Properties predicted by machine learning for materials that may not exist (not calculations)

Compound  Space group  Functional  Visible light transmittance of a 10 nm film [%]
Mg₁₆In₄FeRu₃ intermetallic  R3̄m  ML-r²SCAN  18.9
Sr₃Pt₃Ga₈ intermetallic  Immm  ML-r²SCAN  21.8